Surrogate-model predictions

## HfO2 [Pca21], Lu on Hf's site next to a vacancy of O
estimated HSE06 results
pair binding energy at total charge 0: 0.51 eV